Surrogate-model predictions

According to ML-predicted r²SCAN+rVV10, a HoTl(111) (Pm-3m)/Pb(111) (Fm-3m) junction has a work of separation per unit area of 1.44 J m⁻². According to ML-predicted r²SCAN+rVV10, a TiNiSn(110) (F-43m)/NdOCl(001) (P4/nmm) junction has a work of separation per unit area of 0.62 J m⁻². At the ML-predicted r²SCAN+rVV10 level, a Nb<sub>2</sub>C(100) (Pnma)/CdS(10-10) (P6<sub>3</sub>mc) junction (remark: this method failed a lab check: work of separation) shows a work of separation per unit area of 2 J m⁻². At the ML-predicted r²SCAN+rVV10 level, Pnma PtGe(001) on I4/mmm HfH2(101) shows a work of separation per unit area of 2.1 J m⁻². According to ML-predicted r²SCAN+rVV10, a LiPb(10-11) (R-3m)/TbMg(100) (Pm-3m) junction has a work of separation per unit area of 2.03 J m⁻². At the ML-predicted r²SCAN+rVV10 level, a GaP(111)A (F-43m)/Ga<sub>2</sub>Te<sub>5</sub>(100) (I4/m) junction shows a work of separation per unit area of 1.04 J m⁻². At the ML-predicted r²SCAN+rVV10 level, a NdGa<sub>2</sub>(10-11) (P6/mmm)/CsPbBr<sub>3</sub>(110) (Pm-3m) junction (remark: this method failed a lab check: work of separation) shows a work of separation per unit area of 0.88 J m⁻². At the ML-predicted r²SCAN+rVV10 level, a Mo<sub>2</sub>GaC(0001) (P6<sub>3</sub>/mmc)/CdAs<sub>2</sub>(100) (I4<sub>1</sub>22) junction (remark: this method failed a lab check: work of separation) shows a work of separation per unit area of 2.64 J m⁻². At the ML-predicted r²SCAN+rVV10 level, I-43m Li3NbO4(110) on R-3m NaInSe2(11-20) shows a work of separation per unit area of 0.71 J m⁻². According to ML-predicted r²SCAN+rVV10, a KI(100) (Fm-3m)/LaCuOS(001) (P4/nmm) junction has a work of separation per unit area of 0.52 J m⁻². According to ML-predicted r²SCAN+rVV10, an YSe(100) (Fm-3m)/BaS(100) (Fm-3m) junction (remark: this method failed a lab check: work of separation) has a work of separation per unit area of 0.42 J m⁻². According to ML-predicted r²SCAN+rVV10, an Au(111) (Fm-3m)/BaTiO<sub>3</sub>(010) (Amm2) junction (remark: this method failed a lab check: work of separation) has a work of separation per unit area of 0.74 J m⁻². At the ML-predicted r²SCAN+rVV10 level, a TaN(100) (Fm-3m)/Ru<sub>2</sub>Si(001) (Pnma) junction shows a work of separation per unit area of 3.46 J m⁻². At the ML-predicted r²SCAN+rVV10 level, C2/m NbAs2(20-1) on I4/m Nb4N5(100) shows a work of separation per unit area of 1.79 J m⁻². According to ML-predicted r²SCAN+rVV10, TiN(001) on MoC(10−10) (tungsten carbide structure) (remark: this method has passed no lab check, and failed one on pairs that react) has an interface separation energy of 2.3 J m⁻². At the ML-predicted r²SCAN+rVV10 level, a Mo<sub>3</sub>Te<sub>4</sub>(10-11) (R-3)/HfSi<sub>2</sub>(010) (Cmcm) junction shows a work of separation per unit area of 1.75 J m⁻².